About these data: all values are estimated by a machine-learned model of the named method and are neither calculated nor measured. Some random noise has been added.

Turning to the Sb_Si substitutional defect at the SiGe(001) face beneath a layer of Sc5Si3 (remark: an idealized interface), the ML-r2SCAN interface segregation energy amounts to -0.8 eV.
[ML-HSE06] The pairwise binding energy for a single Li interstitial paired with the Li_Si substitutional defect at nearest-neighbour distance in SiGe, ordered as zinc blende (the real alloy is random) (remark: all defects neutral) is 1.68 eV.
The ML-r2SCAN number for the work of separation after relaxation of an overlayer of Nb(110) on corundum-type Al2O3(11-20) with F impurities at 2.8e14 cm⁻² at the buried interface (remark: not checked against measurements) is about 1.47 J/m2.
For a film of Ag(111) on Hf-ended aluminium diboride-type HfB2(0001) with 5.0 atoms of O per square nanometre at the interface (remark: not checked against measurements), the film-substrate work of separation (including relaxation, with the impurity remaining on the surface where it is more stable) expected from ML-r2SCAN is 1.67 J/m2.
If you need the pairing energy (isolated neutral defects minus neutral pair, positive if bound) for Zn at an interstitial site and interstitial Na in adjacent positions in the SiGe, ordered as zinc blende (the real alloy is random) lattice, ML-HSE06 gives 0.8 eV.
The binding energy (energy released when two neutral defects form a neutral pair) that ML-HSE06 assigns to a single Al atom replacing C immediately neighbouring the Zn_C substitutional defect in C is 1.61 eV.
According to ML-HSE06, the binding energy for interstitial H and the Cu-on-Mo substitution on neighbouring sites in MoS2 (P63/mmc) (remark: all defects neutral) equals 1.79 eV.
Within ML-r2SCAN+rVV10, the relaxed separation work for lithium niobate-type LiTaO3(11-20) covered first with 13.9 C atoms per square nanometre and then with Sn(100) (remark: this method failed a lab check: a work of adhesion's change between two substrates) comes to 0.5 J/m².
ML-HSE06 | substitutional Bi in the first coordination shell of the Mo_Si substitutional defect in Si (Fd-3m) | neutral-pair binding energy (positive when the pair is more stable than its separate neutral parts) | 1.8 eV
For reference, the ML-HSE06 attachment energy (one extra neutral interstitial joining a neutral cluster, positive if bound) for an interstitial H atom bound to a vacant site bordered by four Ge in substitutional positions in Si is about 2.2 eV.
Entry for the Cu(111)-on-rutile-type SnO2(101) interface carrying H at an areal density of 4.9 nm^-2 (remark: not checked against measurements): ML-r2SCAN impurity-modified work of separation = 1.0 J/m2.
